Estimated by a model fitted to DFT

- NiS(11-20) (R3m) grown on CoSi(110) (P213): surrogate r2SCAN+rVV10 work of separation 1.77 J/m²
- TaMoN(001) (P4/nmm) grown on TcP3(100) (Pnma): surrogate r2SCAN+rVV10 (remark: this method failed a lab check: work of separation) work of separation 1.74 J/m²
- I4/mmm WSi2(110) on P-3m1 Ta2C(0001): surrogate r2SCAN+rVV10 work of separation 5.15 J/m²
- YAg(111) (Pm-3m) grown on Ru4Si3(010) (Pnma): surrogate r2SCAN+rVV10 work of separation 2.79 J/m²
- Li2O(111) (Fm-3m) grown on K2Te(110) (Fm-3m): surrogate r2SCAN+rVV10 work of separation 0.28 J/m²
- P-421c Pd4S(001) on I4/mmm Mn3Ga(001): surrogate r2SCAN+rVV10 work of separation 4.24 J/m²
- VTc(110) (Pm-3m) grown on Y5Si3(0001) (P63/mcm): surrogate r2SCAN+rVV10 work of separation 3.34 J/m²
- P63/mmc Nb2AlC(0001) on P6/mmm NbAu2(10-11): surrogate r2SCAN+rVV10 work of separation 4.7 J/m²
- NdGa2(0001) (P6/mmm) grown on RuO2(110) (P42/mnm): surrogate r2SCAN+rVV10 work of separation 4.36 J/m²
- Bi4Se3(0001) (R-3m) grown on WC(10-11) (P-6m2): surrogate r2SCAN+rVV10 work of separation 2.06 J/m²
- P63/mmc Tm(0001) on Fm-3m LaS(100): surrogate r2SCAN+rVV10 work of separation 1.6 J/m²
- P63/mmc Os(10-10) on Pm-3m SmRh(100): surrogate r2SCAN+rVV10 work of separation 4.65 J/m²
- TiSb2(101) (I4/mcm) grown on GaN(11-20) (P63mc): surrogate r2SCAN+rVV10 (remark: this method failed a lab check: work of separation) work of separation 1.54 J/m²
- Nb(110) deposited on NiSi2(110): surrogate r2SCAN+rVV10 (remark: this method has passed no lab check, and failed one on pairs that react) work of separation 3.87 J/m²
- Cu2ZnSiS4(010) (Pmn21) grown on MgCl2(0001) (P-3m1): surrogate r2SCAN+rVV10 work of separation 0.23 J/m²
- MgBr2(0001) (P-3m1) grown on InF3(0001) (R-3c): surrogate r2SCAN+rVV10 work of separation 0.18 J/m²
- P-62m TaN(10-10) on P21 HfZrO4(102) [ferroelectric hafnia (210)]: surrogate r2SCAN+rVV10 (remark: this method failed a lab check: work of separation) work of separation 3.04 J/m²
- Pnma CuSbS2(001) on Cmm2 V2MoO8(010): surrogate r2SCAN+rVV10 work of separation 0.64 J/m²
- YGe(010) (Cmcm) grown on ZrGe2(010) (Cmcm): surrogate r2SCAN+rVV10 work of separation 2.56 J/m²
- Fm-3m NdSb(100) on R32 Ni3Se2(10-11): surrogate r2SCAN+rVV10 work of separation 1.16 J/m²
- NbAs(101) (I41md) grown on ZrS2(0001) (P-3m1): surrogate r2SCAN+rVV10 (remark: this method failed a lab check: work of separation) work of separation 0.55 J/m²
- BaSi2O5(100) (Pnma) grown on AlSb(111)B (F-43m): surrogate r2SCAN+rVV10 work of separation 0.88 J/m²
- LaCu2(10-11) (P6/mmm) grown on Cu15Si4(110) (I-43d): surrogate r2SCAN+rVV10 work of separation 2.68 J/m²
- TiAl(101) deposited on Ca-terminated CaZrO3(010): surrogate r2SCAN+rVV10 (remark: this method failed a lab check: a work of adhesion's change between two substrates) work of separation 1.44 J/m²
- HoN(100) (Fm-3m) grown on Y2SiO5(20-1) (C2/c): surrogate r2SCAN+rVV10 work of separation 1.02 J/m²
- Mg(0001) deposited on YF3(001): surrogate r2SCAN+rVV10 (remark: this method failed a lab check: a work of adhesion's change between two substrates) work of separation 0.67 J/m²
- P63mc ZnO(11-20) on I-42d ZnSiAs2(100): surrogate r2SCAN+rVV10 work of separation 0.61 J/m²
- AgBr(111) (Fm-3m) grown on CaMg2N2(0001) (P-3m1): surrogate r2SCAN+rVV10 work of separation 0.81 J/m²
- CoPt(001) (P4/mmm) grown on LaMg(110) (Pm-3m): surrogate r2SCAN+rVV10 work of separation 3.79 J/m²
- PaAs(100) (Fm-3m) grown on Cu3TaTe4(100) (P-43m): surrogate r2SCAN+rVV10 (remark: this method failed a lab check: work of separation) work of separation 1.26 J/m²
- Pmmn Ag3Sn(100) on P312 SrGeTeO6(0001): surrogate r2SCAN+rVV10 (remark: this method failed a lab check: work of separation) work of separation 0.59 J/m²
- GeO2(110) (P42/mnm) grown on BN(110) (F-43m): surrogate r2SCAN+rVV10 work of separation 0.27 J/m²